Machine-learning estimates, not calculations

1. Ta2GaC (0001) on top of SrHg (100): estimated r2SCAN+rVV10 work of separation W_sep 2.72 J m-2
2. film of Tl (0001) on rock salt-type MgO (110): estimated r2SCAN+rVV10 (remark: this method failed a lab check: a work of adhesion's change between two substrates) work of separation W_sep 0.92 J m-2
3. Ta2Si (112) on top of Na3P (10-10): estimated r2SCAN+rVV10 (remark: this method failed a lab check: work of separation) work of separation W_sep 2.01 J m-2
4. C2/m NbAs2(001) on P21/m MoTe2(001): estimated r2SCAN+rVV10 work of separation W_sep 1.3 J m-2
5. OsAs2 (010) on top of cubic HfO2 (111): estimated r2SCAN+rVV10 work of separation W_sep 0.79 J m-2
6. FeNi (101) on top of Mo (110): estimated r2SCAN+rVV10 work of separation W_sep 4.95 J m-2
7. Pnma Pd3B(001) on Pm-3m LaSn3(110): estimated r2SCAN+rVV10 work of separation W_sep 2.24 J m-2
8. Fm-3m Au(111) on Pmmn CuTe(001): estimated r2SCAN+rVV10 work of separation W_sep 0.7 J m-2
9. TlBr (110) on top of Tb2O2Te (103): estimated r2SCAN+rVV10 work of separation W_sep 0.67 J m-2
10. In2Si2O7 (010) on top of KH (110): estimated r2SCAN+rVV10 work of separation W_sep 1.53 J m-2
11. MnAl (001) on top of TiPtGe (100): estimated r2SCAN+rVV10 (remark: this method failed a lab check: work of separation) work of separation W_sep 3.22 J m-2
12. W2C (101) on top of PbS (110): estimated r2SCAN+rVV10 (remark: this method failed a lab check: work of separation) work of separation W_sep 2.06 J m-2
13. MgAg (110) on top of SrTiO3 (110): estimated r2SCAN+rVV10 (remark: this method failed a lab check: work of separation) work of separation W_sep 1.22 J m-2
14. cubic CuI (110) on top of BaTe (100): estimated r2SCAN+rVV10 work of separation W_sep 0.28 J m-2
15. Ta (110) on top of Ni2In3 (0001): estimated r2SCAN+rVV10 work of separation W_sep 3.12 J m-2
16. HfC (100) on top of NbSi2 (10-10): estimated r2SCAN+rVV10 work of separation W_sep 2.63 J m-2